Approximate values: calculated results with some random noise added.

Within approximate HSE06 hybrid DFT, the pair binding energy for neutral pair from neutral constituents (> 0 is attractive) for a calcium-on-zirconium substitution next to a gallium-on-zirconium substitution (Ca_Zr–Ga_Zr) in monoclinic O2Zr (remark: the host may rearrange around Ca_Zr–Ga_Zr(0); the host may rearrange around Ca_Zr(0)) comes to about 1.58 eV.
Within the approximate HSE06 hybrid DFT approximation, the pair binding energy for (Ca_Ga-Li_Ga) (q = -1) formed from Ca_Ga (q = -1) + Li_Ga (q = 0) (> 0 is attractive) for Ca on Ga's site next to Li on Ga's site in beta-Ga2O3 (C2/m) takes the value 0.3 eV.
The entry for a lanthanum-on-hafnium substitution next to a lanthanum-on-hafnium substitution (La_Hf–La_Hf) in HfO4Zr (No. 7, alloy with ordered site occupancy) (remark: the host may rearrange around La_Hf–La_Hf(0); La_Hf–La_Hf can rearrange into a lower defect) records the approximate r2SCAN meta-GGA metastable (0/-) CTL above the VBM as about 0.5 eV.
For the metastable (-/2-) CTL below the CBM for a lanthanum-on-hafnium substitution next to a strontium-on-hafnium substitution (La_Hf–Sr_Hf) in monoclinic HfO2 (No. 14) (remark: the host may rearrange around La_Hf–Sr_Hf(-1)), the approximate HSE06 hybrid DFT value is 3.85 eV.
We consider the aluminum antimonide/AlGaSb (Al content 56.25%) heterojunction, (001) orientation, at the in-plane lattice constant of InAs, for which the approximate HSE06 + SOC barrier height for electrons going from AlSb to Al0.5625Ga0.4375Sb is about -0.1 eV.
Next is Ni migration by the interstitial mechanism in BeO (P63mc, wurtzite, charge +2, unpaired electrons: 2), where approximate r2SCAN meta-GGA puts the Em in the (0 0 1) plane at about 1.21 eV.
With the approximate HSE06 hybrid DFT functional, the pair binding energy for (Al_Ge-F_i) (q = 0) formed from Al_Ge (q = -1) + F_i (q = +1) (> 0 is attractive) for substitutional aluminum next to the fluorine interstitial (Al_Ge–F_i) in diamond-cubic Ge (No. 227) works out to 1.26 eV.
Estimated metastable (+/0) CTL below the CBM for the hydrogen interstitial (H_i) in zircon (O4SiZr) (approximate HSE06 hybrid DFT): about 0.6 eV.
Turning to V_Ti-mediated W_Ti diffusion in hcp Ti (No. 194), the approximate r2SCAN meta-GGA vacancy formation energy E_f amounts to 2.05 eV.
Density functional theory with approximate r2SCAN meta-GGA puts the Em (3D) for V_Ti-mediated Au_Ti diffusion in rock-salt NTi (No. 225) at about 3.86 eV.
Question: For the AlAsP (P content 43.75%)/GaAsP (P content 50%) heterojunction, (001) orientation, at the in-plane lattice constant of AlAs0.5625P0.4375, what is the barrier height for electrons going from AlAs0.5625P0.4375 to GaAs0.5P0.5 in approximate HSE06 + SOC? Answer: 0.49 eV.
Going by approximate HSE06 + SOC, the barrier height for electrons going from In0.625Al0.1875Ga0.1875P to AlAs0.1875P0.8125 for the In0.625Al0.1875Ga0.1875P/AlAsP (P content 81.25%) heterojunction, (001) orientation, at the in-plane lattice constant of GaAs0.8125P0.1875 should be about -0.46 eV.
Entry for the AlAsSb (Sb content 56.25%)/InAlAs (In content 68.75%) heterojunction, (001) orientation, at the in-plane lattice constant of In0.8125Al0.1875As: approximate HSE06 + SOC barrier height for holes going from AlAs0.4375Sb0.5625 to In0.6875Al0.3125As = 0.29 eV.
Approximate HSE06 + SOC | the SiGe (Ge content 31.25%)/SiGe (Ge content 12.5%) heterojunction, (001) orientation, at the in-plane lattice constant of Si0.75Ge0.25 | barrier height for electrons going from Si0.6875Ge0.3125 to Si0.875Ge0.125 | -0.33 eV
According to approximate HSE06 hybrid DFT, the pair binding energy for (C_O-H_i) (q = +7) formed from C_O (q = +6) + H_i (q = +1) (> 0 is attractive) for a carbon-on-oxygen substitution next to the hydrogen interstitial (C_O–H_i) in α-Al2O3 (No. 167) (remark: C_O–H_i(+7) may not be converged; C_O(+6) may not be converged) equals -2.37 eV.
